Task: estimate the ML-r²SCAN+rVV10 with HSE06 band edges result for the K₂PtCl₆(100) (Fm-3m)/Rb₂Se₃(010) (Cmc2₁) heterojunction.
Answer: valence offset (film less substrate) -1.99 eV

Task: estimate the ML-r²SCAN with HSE06 band edges result for Ti on Sn's site in Sc4Ti3SnO14 (R-3m) (in the growth that favours it most) (remark: further charges may be stable).
Answer: formation energy with Fermi level in mid gap 0.06 eV

Task: estimate the ML-r²SCAN+U result for monoclinic O$_{6}$Ru$_{3}$Ti (P2$_{1}$/c).
Answer: formation energy -1.65 eV per atom

Q: What does ML-r²SCAN+rVV10 give for the interface between Ag(001) and spinel-structured ZnAl$_{2}$O$_{4}$(001) (remark: this method failed a lab check)?
A: The work of separation is 0.75 J/m².

Q: What does ML-HSE06 hybrid DFT give for amorphous Si$_{24.8}$Mg$_{12.8}$Ti$_{1.2}$O$_{54.5}$N$_{6.7}$ (remark: a learned potential made the glass)?
A: The estimated gap with tail states is 4.17 eV.

Q: What does ML-r²SCAN+rVV10 give for trigonal Cl$_{2}$Sr$_{2}$Te (P$\bar{3}$m1)?
A: The shear modulus is 17.3 GPa.

Q: What does ML-r²SCAN+rVV10 give for cubic CsCu$_{3}$S$_{12}$Si$_{3}$Sn$_{4}$ (P$\bar{4}$3n)?
A: The estimated band gap is 1.99 eV.

Task: estimate the ML-r²SCAN+rVV10 result for the monoclinic MnS$_{7}$Sb$_{4}$ (31$\bar{1}$) surface (C2/m).
Answer: ionization potential 4.99 eV